Estimated by a model fitted to DFT

sinoite (Si2N2O), defect pair of carbon substituting for silicon and rhenium substituting for silicon (C(Si)–Re(Si)) | surrogate HSE (remark: shallow levels aren't counted) | transition level above valence band (-1/-2) 5.5 eV
ordered Hf0.5Zr0.5O2 [Pc, monoclinic], defect pair of beryllium substituting for hafnium and beryllium substituting for hafnium (Be(Hf)–Be(Hf)), an ordered alloy | ML-estimated HSE (remark: shallow levels aren't counted) | transition level above valence band (-2/-4) 2.02 eV